These calculated values have been blurred a little, so none is exact.

Method: approximate r2SCAN; property: interfacial segregation energy (Ge bulk reference); structure: gallium replacing germanium or silicon at the interface between the Ge layer and the Si0.25Ge0.75(001) substrate (1.59 × 10¹⁴ atoms per square centimeter) (remark: the alloy is an ordered stand-in); value: about 0.03 eV.
When migration of the Ta(Ti)–V(Ti) pair in anatase TiO2 (triply negative) (remark: The r2SCAN search in 96 sites also met a path whose top is at only about 2.3 eV) is treated with approximate r2SCAN, the migration barrier Em in the [1 0 0] direction is about 2.21 eV.
The entry for monolayer α-In2Se3 (tetrahedral In down) in contact with Nb2CS2 (remark: this method failed a lab check: a barrier's change between two contacts, against spectra) records the approximate r²SCAN+rVV10 with HSE06 band edges electron barrier height as about 1.37 eV.
The table lists the approximate r2SCAN most negative segregation energy for Cd in Ti at 900 K as about -0.4 eV.
Entry for interstitial H at the In0.25Ga0.75N/GaN(0001) interface (2.85 × 10¹⁴ atoms per square centimeter): approximate HSE06 segregation energy from bulk In0.25Ga0.75N = about 0.0 eV.
At the approximate HSE06+SOC level, the CBO (Cd0.375Mg0.625Te − MgTe) for the MgTe–Mg0.625Cd0.375Te heterointerface grown on CdTe(001) is -0.4 eV.
System: the (P(Si)–P(C)) defect complex in 4H-SiC (#186); functional: approximate HSE06; E_bind (P(C)^{•} + P(Si)^{•} → (P(C)–P(Si))^{••}, positive = bound): -0.5 eV.
For the (Cl(O)–Be(Ga)) defect complex in β-Ga2O3, the E_bind (neutral defects, positive = bound) expected from approximate HSE06 is about 4.1 eV.
With approximate r2SCAN, the migration energy in the (0 0 1) plane for Cl migration by the vacancy mechanism in WSe2 (P63/mmc, bulk 2H, on Se's site, paired with a vacancy of Se, charge +1) is 3.0 eV.
According to approximate HSE06, the metastable (4+/3+) charge transition level below the CBM for the (V(O)–V(O)) defect complex in wurtzite BeO (remark: v_O–v_O(+4) may not be converged) equals 6.36 eV.
The value we adopt for the approximate HSE06 E_bind (neutral defects, positive = bound) of the (H(i)–Ga(Sn)) defect complex in rutile SnO2 is 3.2 eV.
